compound; space group; system; method; remark; result
VO2(IO3); Pc, no. 7; -; ML-HSE06; -; ion-clamped dielectric constant 4.7
amorphous Ga43Sn41Zn16 oxide; -; -; ML-r²SCAN+rVV10; a learned potential made the glass; formation energy -1.8 eV/atom
bilayer CoIO3; -; -; ML-r²SCAN+rVV10; this method failed a lab check; work of separation 0.52 J/m2
Ge–a-La0.5P0.5O1.22N0.52 interface; -; -; ML-r²SCAN with hybrid band edges; "a learned potential made the glass; this method failed a lab check"; conduction band discontinuity ΔE_c (positive if higher in La0.5P0.5O1.22N0.52) 3.2 eV
3C-SiC–a-GaO1.09N0.27 interface; -; -; ML-r²SCAN with hybrid band edges; "a learned potential made the glass; this method failed a lab check"; conduction band discontinuity ΔE_c (positive if higher in Ga1O1.09N0.27) -0.2 eV
monolayer PtTe2 on Cr(110); -; -; ML-r²SCAN+rVV10; -; unrelaxed interfacial cleavage energy 2.0 J/m2
a-Si0.52Y0.48O1.324N0.291; -; -; an ML model of a learned potential; -; volumetric mass density 4.0 g/cm3
ZnSiO3; R-3, no. 148; neutral V_Si, Si-rich; ML-r²SCAN; -; formation enthalpy 13.9 eV